Estimated by a model fitted to DFT

At the surrogate r2SCAN+rVV10 level, a PdTe(10-10)/LaYO3(100) stack (remark: this method failed a lab check: work of separation) shows a work of separation of 0.7 J/m².